Compound  Symmetry  System  Method  Remark  Acceptor ionization energy (0/1-) [eV]
ordered Hg0.2Zn0.8Se  R3m  zinc vacancy defect  ML-r2SCAN+rVV10 with HSE06 band edges  further charges may be stable  0.30
boron phosphide  F-43m  beryllium at the boron position  ML-r2SCAN with HSE06 band edges  further charges may be stable  0.15